Estimates for ideal, clean interfaces

Compound  Functional  Remark  Work of separation W_sep [J/m²]
hexagonal calcium monophosphide (10-10) on cubic strontium titanate (100)  ML-r2SCAN+rVV10  -  1.56
hexagonal PtSb(10-10) on orthorhombic SrNbO₃(010)  ML-r2SCAN+rVV10  -  1.42
monoclinic CuAl(10-1) on orthorhombic scandium monogermanide (001)  ML-r2SCAN+rVV10  -  2.42
P-3m1 SnS2(0001) on P-31m BaSb2O6(11-20)  ML-r2SCAN+rVV10  -  0.23
W(110) on Pt-ended PtCoO2(0001) (delafossite structure)  ML-r2SCAN+rVV10  this method has passed no lab check, and failed one on pairs that react  6.87
C40 niobium digermanide (0001) on hexagonal copper(II) sulfide (0001)  ML-r2SCAN+rVV10  -  1.86
Fm-3m CoSi2(110) on P-6m2 NbN(10-11)  ML-r2SCAN+rVV10  -  3.75
P21/m Ta2Se3(10-1) on Fm-3m TbN(100)  ML-r2SCAN+rVV10  this method failed a lab check: work of separation  0.71
Fm-3m Rb2Se(110) on Pmc21 AlInN2(100) [wurtzite (11-20)]  ML-r2SCAN+rVV10  -  0.74
P6/mmm TiB2(10-12) on Pm-3m YZn(110)  ML-r2SCAN+rVV10  -  3.15
orthorhombic zirconium pentatelluride (010) on rhombohedral cadmium chloride (0001)  ML-r2SCAN+rVV10  this method failed a lab check: work of separation  0.18
rhombohedral HgIn(10-14) on hexagonal silicon nitride (10-10)  ML-r2SCAN+rVV10  this method failed a lab check: work of separation  1.7
β-Ba₂TiO₄(10-1) on monoclinic zirconium trisulfide (001)  ML-r2SCAN+rVV10  -  0.52
Pm-3n Mo3Si(111) on P21/m Ir4Si5(001)  ML-r2SCAN+rVV10  -  4.72
cubic tantalum carbide (100) on trigonal tantalum hemicarbide (0001)  ML-r2SCAN+rVV10  -  4.08
Pm-3m ZrRh3(111) on Fm-3m Al(111)  ML-r2SCAN+rVV10  -  4.84